Estimates for ideal, clean interfaces

At the ML-predicted r2SCAN+rVV10 level, a film of TiB2(0001) on ScNi2(111) shows a W_sep of 5.01 J m⁻².

According to ML-predicted r2SCAN+rVV10, a film of YIr2(111) on V3S(110) has a W_sep of 3.1 J m⁻².